Estimates, from a fitted model

Columns: ML-estimated band gap [electronvolts]; ML-estimated Young's modulus [GPa]; ML-estimated coefficient of thermal conductivity [W/(m K)]
beryllium phosphide Be3P2: 1.56 178 19.6
Cs2FeSi: 0.90 13.9 1.25
FNdSe: 2.31 122 2.82
RbCdPO4: 4.84 61 1.74
CeH7Mg2Pd: 1.37 94 2.95
Ca6N6ORe2: 1.28 137 3.13
platinum indium sulfide PtInS [No. 198]: 0.76 126 4.48
Cs4GaP3Se7: 2.04 20.3 0.53
thallium scandium sulfide TlSc5S8: 1.78 89 1.95
scandium thallium fluoride ScTlF4: 5.72 62 1.43
Ba5FO12Sn3: 3.93 128 2.00
C4Ga2O5: 4.02 51 4.55
molybdenum iron sulfide Mo0.97Fe0.03S2: 1.80 97 66
Ca2PrTiO6: 3.46 202 1.96
LiMnAsO4: 3.78 104 2.95
Zn2Cd7Ag3P3S18: 2.59 50.0 0.77
ZnSi0.3Ge0.7As2 [No. 122]: 1.35 103 6.0
Ge0.23Sn0.77S: 1.27 46.7 0.91
AlCl6Sb: 3.92 13.0 0.70
Ca3O16Se4V2: 2.95 69 1.77
sodium calcium manganese carbide Na3CaMnC3: 1.25 58 4.83
Ga4Ge0.06Sn0.94Se7: 2.54 47.3 0.97
Sm0.8La1.2GeS5: 2.43 75 1.02
Ga0.99Co0.01Sb0.99Si0.01: 0.70 79 15.8